monoclinic KLuV2O7 [P21/c]
functional: ML-r2SCAN+SOC
valence-band spin-splitting coefficient α: 0.000 eV Å

tetragonal LiSn2Br5 [I4/mcm]
functional: ML-r2SCAN+SOC
valence-band spin-splitting coefficient α: 0.000 eV Å

tetragonal H2HgO2 [I4/mmm]
functional: ML-r2SCAN+SOC
valence-band spin-splitting coefficient α: 0.000 eV Å

tetragonal Na2CdTiO4 [I-4]
functional: ML-r2SCAN+SOC
valence-band spin-splitting coefficient α: 0.124 eV Å

orthorhombic FrBeH3 [I212121]
functional: ML-r2SCAN+SOC
valence-band spin-splitting coefficient α: 0.130 eV Å

rhombohedral RbGaSe3 [R-3]
functional: ML-r2SCAN+SOC
valence-band spin-splitting coefficient α: 0.000 eV Å

Ba2CdUS6 [C2/m]
functional: ML-r2SCAN+SOC
valence-band spin-splitting coefficient α: 0.000 eV Å

monoclinic Cd(SH)I [C2/m]
functional: ML-r2SCAN+SOC
valence-band spin-splitting coefficient α: 0.000 eV Å

triclinic Ba3Na2LaCuAs2Se9 [P1]
functional: ML-r2SCAN+SOC
valence-band spin-splitting coefficient α: 0.145 eV Å

orthorhombic K4AgCl5 [Immm]
functional: ML-r2SCAN+SOC
valence-band spin-splitting coefficient α: 0.000 eV Å

Sr9Ca6Sb5P5 [Imm2]
functional: ML-r2SCAN+SOC
valence-band spin-splitting coefficient α: 0.113 eV Å

Cs6PbBr8 [R-3]
functional: ML-r2SCAN+SOC
valence-band spin-splitting coefficient α: 0.000 eV Å

AgBi(SO4)2 [R-3]
functional: ML-r2SCAN+SOC
valence-band spin-splitting coefficient α: 0.000 eV Å

monoclinic InSnTe2Br [P21/m]
functional: ML-r2SCAN+SOC
valence-band spin-splitting coefficient α: 0.000 eV Å

tetragonal NaLi3H16C6S4 [I4mm]
functional: ML-r2SCAN+SOC
valence-band spin-splitting coefficient α: 0.044 eV Å

rhombohedral RbK2TmCl6 [R3]
functional: ML-r2SCAN+SOC
valence-band spin-splitting coefficient α: 0.095 eV Å